Machine-learning estimates, not calculations

Fm-3m Ni(100) on Pca21 HfO2(110)
functional: surrogate r²SCAN+rVV10
remark: this method failed a lab check: work of separation
ideal work of separation: 2.2 J/m2

Im-3m V(111) on P63/mmc YSF(0001)
functional: surrogate r²SCAN+rVV10
remark: this method failed a lab check: work of separation
ideal work of separation: 1.8 J/m2

C2/c Li3TaO4(001) on F-43m VFeSb(100)
functional: surrogate r²SCAN+rVV10
ideal work of separation: 1.2 J/m2

ScGe (001)/CsCuO (110) stack
functional: surrogate r²SCAN+rVV10
remark: this method failed a lab check: work of separation
ideal work of separation: 0.5 J/m2

Pa (110)/FePd (101) stack
functional: surrogate r²SCAN+rVV10
ideal work of separation: 4 J/m2

AgMg(110) on Ni2Si(101) (Co2Si structure)
functional: surrogate r²SCAN+rVV10
remark: this method has passed no lab check, and failed one on pairs that react
ideal work of separation: 2.6 J/m2

P213 CoSi(110) on P42/ncm AuBr(001)
functional: surrogate r²SCAN+rVV10
remark: this method failed a lab check: work of separation
ideal work of separation: 0.4 J/m2

ScPt (111)/K3Sb (0001) stack
functional: surrogate r²SCAN+rVV10
remark: this method failed a lab check: work of separation
ideal work of separation: 0.9 J/m2

Ta2N (10-10)/AlGaN2 (010) [wurtzite (10-10)] stack
functional: surrogate r²SCAN+rVV10
remark: this method failed a lab check: work of separation
ideal work of separation: 3.2 J/m2

Ga (111)/AuSn4 (001) stack
functional: surrogate r²SCAN+rVV10
ideal work of separation: 1.2 J/m2

MgPd (110)/LaMg2 (111) stack
functional: surrogate r²SCAN+rVV10
ideal work of separation: 2.1 J/m2

ZnAl2O4 (100)/PbS (100) stack
functional: surrogate r²SCAN+rVV10
ideal work of separation: 1.4 J/m2